Machine-learning estimates, not calculations

Within ML-r²SCAN+rVV10, YAg (100) grown on Bi4Se3 (0001) is found to have an ideal work of separation (W_sep) of 3.3 J m⁻². Within ML-r²SCAN+rVV10, Ni (111)/PbF2 (111) (fluorite type) (remark: this method failed a lab check: a work of adhesion's change between two substrates) is found to have a separation work of 0.8 J m⁻². P21/m HfSe3(001) on Pa-3 MgSe2(110) was studied in ML-r²SCAN+rVV10, where its ideal work of separation (W_sep) equals 0.3 J m⁻². Within ML-r²SCAN+rVV10, HfRu (100) grown on Hf2Si (001) is found to have an ideal work of separation (W_sep) of 5.8 J m⁻². Within ML-r²SCAN+rVV10, Fm-3m YSe(100) on P-3m1 La2O3(0001) (remark: this method failed a lab check: work of separation) is found to have an ideal work of separation (W_sep) of 0.9 J m⁻². Within ML-r²SCAN+rVV10, Cr(110) on ZnF2(100) (rutile structure) (remark: this method has passed no lab check, and failed one on pairs that react) is found to have a separation work of 2.1 J m⁻². Within ML-r²SCAN+rVV10, CuAl2 (211) grown on HfB2 (0001) is found to have an ideal work of separation (W_sep) of 4.2 J m⁻². Within ML-r²SCAN+rVV10, LaMg (100) grown on WSi2 (001) is found to have an ideal work of separation (W_sep) of 3 J m⁻². Pd (100) grown on CrO2 (101) was studied in ML-r²SCAN+rVV10, where its ideal work of separation (W_sep) equals 2.1 J m⁻². Cu15Si4 (110) grown on NbGe2 (10-10) was studied in ML-r²SCAN+rVV10, where its ideal work of separation (W_sep) equals 3.1 J m⁻². Within ML-r²SCAN+rVV10, Al (111)/OsB2 (110) (ruthenium diboride type) (remark: this method has passed no lab check, and failed one on pairs that react) is found to have a separation work of 2.7 J m⁻². Y5Ge3 (10-10) grown on LaP (100) was studied in ML-r²SCAN+rVV10 (remark: this method failed a lab check: work of separation), where its ideal work of separation (W_sep) equals 1.7 J m⁻². Within ML-r²SCAN+rVV10, Fm-3m NiSi2(110) on Pnma Ca3AsN(100) (remark: this method failed a lab check: work of separation) is found to have an ideal work of separation (W_sep) of 1 J m⁻². Within ML-r²SCAN+rVV10, Au (100) grown on AlInAs2 (112) [zincblende (110)] (remark: this method failed a lab check: work of separation) is found to have an ideal work of separation (W_sep) of 1.5 J m⁻². Ti2Se (100) grown on MgCu2 (110) was studied in ML-r²SCAN+rVV10, where its ideal work of separation (W_sep) equals 2.9 J m⁻². NdSe (100) grown on VRh3 (100) was studied in ML-r²SCAN+rVV10, where its ideal work of separation (W_sep) equals 2.8 J m⁻². Within ML-r²SCAN+rVV10, tetragonal HfO2 (001) grown on Ca4P2O (001) is found to have an ideal work of separation (W_sep) of 0.9 J m⁻². LaRh2 (111) grown on InPS4 (100) was studied in ML-r²SCAN+rVV10 (remark: this method failed a lab check: work of separation), where its ideal work of separation (W_sep) equals 3.1 J m⁻². P63/mmc Hf2S(10-10) on Imma Ca3GeO(110) was studied in ML-r²SCAN+rVV10 (remark: this method failed a lab check: work of separation), where its ideal work of separation (W_sep) equals 1.9 J m⁻². Within ML-r²SCAN+rVV10, Na2HgO2 (001) grown on Li2ZrF6 (10-10) is found to have an ideal work of separation (W_sep) of 0.6 J m⁻². Hf5Al3N (0001) grown on BeTe (111)A was studied in ML-r²SCAN+rVV10 (remark: this method failed a lab check: work of separation), where its ideal work of separation (W_sep) equals 2.5 J m⁻². Within ML-r²SCAN+rVV10, Mg(0001) on TiO2(100) (rutile structure) (remark: this method failed a lab check: a work of adhesion's change between two substrates) is found to have a separation work of 1.3 J m⁻². Pt3Si (10-1) grown on V2AlC (0001) was studied in ML-r²SCAN+rVV10, where its ideal work of separation (W_sep) equals 4.6 J m⁻². Pnma Co2Si(101) on Cmmm Ta5B6(010) was studied in ML-r²SCAN+rVV10, where its ideal work of separation (W_sep) equals 6.1 J m⁻².